Task: estimate the ML-r2SCAN+U result for Y2MnO4(AsO4) (I-4m2, no. 119).
Answer: vibrational free energy at 200 K 61.6 meV atom⁻¹

Task: estimate the ML-r2SCAN+rVV10 result for KLi3In4Te18P8S6 (P-1, no. 2).
Answer: vibrational free energy at 200 K -0.5 meV atom⁻¹